Approximate values from a learned model for real and hypothetical materials:

We ran ML-r2SCAN+rVV10 on a Ta2Se contact to ML HfSe2 and found that its unrelaxed separation energy per unit area is 0.4 J/m2.
We ran ML-r2SCAN+rVV10 on a Ru(10-11) contact to ML Bi2Te3 and found that its unrelaxed separation energy per unit area is 3.0 J/m2.